Estimated by a model fitted to DFT

The Cl_S substitutional defect adjacent to a single Cr interstitial in molybdenite (MoS2) in P63/mmc was studied in surrogate HSE06, where its binding energy of the neutral pair equals 0.53 eV.

C on Zn's site next to Cd on Zn's site in wurtzite ZnO was studied in estimated HSE06, where its binding energy (positive if they attract) (C_Zn(0) + Cd_Zn(0) → C_Zn–Cd_Zn(0)) equals 0.54 eV.

A H atom at an interstitial site beside a Fe atom at an interstitial site in diamond-cubic Ge was studied in estimated HSE06, where its pair binding energy at total charge 0 equals 1.2 eV.

Within ML-HSE06, Mo on the Al sublattice as a nearest neighbour of the Te_As substitutional defect in zinc-blende AlAs is found to have a binding energy when E_F lies at the valence band's top of -0.57 eV.

A Te atom occupying an O site paired with a Na interstitial in quartz-type GeO2 was studied in ML-HSE06, where its energy lowering upon pairing, Te_O(+1) + Na_i(+1) → Te_O–Na_i(+2) equals -0.16 eV.

Within surrogate HSE06, F in place of one Si atom paired with Pd in place of one C atom in 3C-SiC is found to have a Fermi-level-dependent binding energy at mid-gap of 3.38 eV.

The F_i-F_i complex in ZB GaAs was studied in ML-HSE06, where its binding energy (positive if they attract) (F_i(-1) + F_i(-1) → F_i–F_i(-2)) equals -0.1 eV.

Within estimated HSE06, a nearest-neighbor pair of a Na_B substitution and carbon in place of one nitrogen atom in BN in F-43m is found to have a pair binding energy at total charge 0 of 1.86 eV.

Within ML-predicted HSE06, W substituting for Hf and the C-on-O substitution side by side in m-HfO2 is found to have a stabilization energy of the pair in C_O(-1) + W_Hf(+1) → C_O–W_Hf(0) of 2.81 eV.

Within ML-HSE06, phosphorus at a silicon site paired with tellurium substituting for oxygen in hafnon, HfSiO4 is found to have an equilibrium binding energy at the valence band's top of -1.07 eV.

Within ML-predicted HSE06, La on Si's site next to interstitial H in β-Si3N4 is found to have a binding energy of the pair in charge state 0 of 1.61 eV.

A nearest-neighbor pair of an extra, interstitial Co atom and a Se_N substitution in wurtzite GaN was studied in surrogate HSE06, where its energy lowering upon pairing, Se_N(+1) + Co_i(+1) → Se_N–Co_i(+2) equals -0.49 eV.

The P vacancy immediately neighbouring one Ga atom in place of a host In atom in zinc-blende InP was studied in estimated HSE06, where its binding energy of the -1 complex equals -0.01 eV.

The Si_W-V_W complex in bulk 2H-WSe2 was studied in surrogate HSE06, where its binding energy (positive if they attract) (Fermi level at mid-gap) equals 0.64 eV.

Within surrogate HSE06, Cd substituting for Zn beside Ag on the Ga site in InGaZnO4 in P2/m (an ordered alloy) is found to have a pair binding energy (Ag_Ga(0) + Cd_Zn(0) → Ag_Ga–Cd_Zn(0)) of 0.1 eV.

Within estimated HSE06, a single Si atom replacing Zr paired with B on the Zr sublattice at nearest-neighbour distance in monoclinic ZrO2 is found to have a pair binding energy for a Fermi level at mid-gap of 0.83 eV.